Surrogate-model predictions

estimated r²SCAN+rVV10 gives P63mc Ru7B3(11-20) on Pbcn AlTaO4(010) (remark: this method failed a lab check: work of separation) a W_sep of 1.81 J/m2.